Task: estimate the ML-r2SCAN result for PdSrF$_{6}$ (R$\bar{3}$, No. 148).
Answer: rate of change of the band gap with pressure -17 meV/GPa

Q: What does ML-r²SCAN+rVV10 give for C$_{14}$H$_{24}$Sm$_{2}$F$_{4}$O$_{4}$S$_{4}$ (P$\bar{1}$, No. 2) (remark: 4f levels left out)?
A: The rate of change of the band gap with pressure is -41 meV/GPa.

Q: What does ML-r2SCAN give for Ca2Y3O8 (C2/m)?
A: The rate of change of the band gap with pressure is -5 meV/GPa.

Q: What does ML-r²SCAN+rVV10 give for S12H12Br3N2Sb (P-1)?
A: The rate of change of the band gap with pressure is -70 meV/GPa.

Task: estimate the ML-r²SCAN+rVV10 result for C$_{14}$H$_{11}$CsO$_{4}$ (P$\bar{1}$, No. 2).
Answer: rate of change of the band gap with pressure -109 meV/GPa

Q: What does ML-r²SCAN+rVV10 give for Be4CdHg2Te6Se (I-4)?
A: The rate of change of the band gap with pressure is 27 meV/GPa.

Q: What does ML-r²SCAN+U give for WCrV$_{2}$O$_{6}$ (P$\bar{1}$, No. 2)?
A: The rate of change of the band gap with pressure is -6 meV/GPa.

Q: What does ML-r2SCAN give for K8Si3GeF24 (P-1)?
A: The rate of change of the band gap with pressure is 105 meV/GPa.

Q: What does ML-r2SCAN give for K3B3O5(OH)2 (Pnma)?
A: The rate of change of the band gap with pressure is 134 meV/GPa.

Task: estimate the ML-r²SCAN+U result for double perovskite MnNiTb$_{2}$O$_{6}$ (remark: 4f levels left out).
Answer: rate of change of the band gap with pressure 12 meV/GPa

Task: estimate the ML-r2SCAN result for BaPtLa$_{2}$S$_{6}$ (R$\bar{3}$, No. 148).
Answer: rate of change of the band gap with pressure 3 meV/GPa

Task: estimate the ML-r²SCAN+U result for SrCoC$_{2}$O$_{6}$ (R$\bar{3}$, No. 148).
Answer: rate of change of the band gap with pressure -5 meV/GPa

Task: estimate the ML-r²SCAN+U result for CaYF$_{5}$ (C2/c, No. 15).
Answer: rate of change of the band gap with pressure 40 meV/GPa

Task: estimate the ML-r²SCAN+rVV10 result for LuHo$_{3}$Cl$_{4}$ (P1, No. 1) (remark: 4f levels left out).
Answer: rate of change of the band gap with pressure -5 meV/GPa

Task: estimate the ML-r2SCAN result for Al$_{11}$Cu$_{6}$Ag$_{6}$TlS$_{24}$ (P1, No. 1).
Answer: rate of change of the band gap with pressure 46 meV/GPa

Q: What does ML-r²SCAN+rVV10 give for RaThP2S8 (P42/mbc)?
A: The rate of change of the band gap with pressure is 10 meV/GPa.

Q: What does ML-r2SCAN give for Rh$_{2}$Ca$_{5}$F$_{12}$ (C2/m, No. 12)?
A: The rate of change of the band gap with pressure is 6 meV/GPa.

Task: estimate the ML-r2SCAN result for Cu2LaS4Sc (Pmn2_1, #31).
Answer: rate of change of the band gap with pressure 0 meV/GPa

Task: estimate the ML-r²SCAN+rVV10 result for Gd$_{2}$La$_{2}$Se$_{3}$N$_{2}$ (P2$_{1}$/c, No. 14).
Answer: rate of change of the band gap with pressure -37 meV/GPa

Task: estimate the ML-r2SCAN result for PbZrAs$_{2}$O$_{8}$ (I$\bar{4}$m2, No. 119).
Answer: rate of change of the band gap with pressure -9 meV/GPa

Q: What does ML-r2SCAN give for CuKGeS$_{3}$ (P222$_{1}$, No. 17)?
A: The rate of change of the band gap with pressure is 51 meV/GPa.

Task: estimate the ML-r²SCAN+U result for RaLiBO$_{3}$ (P$\bar{6}$, No. 174).
Answer: rate of change of the band gap with pressure 71 meV/GPa

Q: What does ML-r²SCAN+U give for In$_{2}$CoSiO$_{6}$ (R3, No. 146)?
A: The rate of change of the band gap with pressure is 9 meV/GPa.

Task: estimate the ML-r2SCAN result for Ta3Al2As3P2Se3 (Pnma).
Answer: rate of change of the band gap with pressure -9 meV/GPa

Q: What does ML-r²SCAN+U give for ZrCrLu$_{2}$O$_{6}$ (P2$_{1}$/c, No. 14)?
A: The rate of change of the band gap with pressure is -16 meV/GPa.

Q: What does ML-r2SCAN give for LiLa4GeO6 (P-4)?
A: The rate of change of the band gap with pressure is -16 meV/GPa.

Task: estimate the ML-r²SCAN+rVV10 result for As$_{2}$GeSe$_{4}$ (P2$_{1}$/c, No. 14).
Answer: rate of change of the band gap with pressure -160 meV/GPa

Q: What does ML-r2SCAN give for Ga$_{2}$O$_{2}$Se (I4/mmm, No. 139)?
A: The rate of change of the band gap with pressure is 57 meV/GPa.

Task: estimate the ML-r²SCAN+rVV10 result for C$_{7}$H$_{7}$ReO$_{2}$ (P2$_{1}$, No. 4).
Answer: rate of change of the band gap with pressure -57 meV/GPa

Q: What does ML-r2SCAN give for Hg2GdCrO6 (C2/m)?
A: The rate of change of the band gap with pressure is -9 meV/GPa.

Q: What does ML-r²SCAN+U give for Hf2Sn4Nb2O13 (P21)?
A: The rate of change of the band gap with pressure is -91 meV/GPa.

Task: estimate the ML-r²SCAN+rVV10 result for Te4H12N2O13Si6 (C2/c).
Answer: rate of change of the band gap with pressure -73 meV/GPa